Estimates for ideal, clean interfaces

- tantalum diboride (10$\bar{1}$1) [P6/mmm]/yttrium disilicide (10$\bar{1}$0) [P6/mmm] interface: ML-estimated r2SCAN+rVV10 work per unit area to separate the interface into two free surfaces 2.01 J/m²
- Fm-3m Rh(100) on Pm-3m VRh3(110): ML-estimated r2SCAN+rVV10 work per unit area to separate the interface into two free surfaces 5.57 J/m²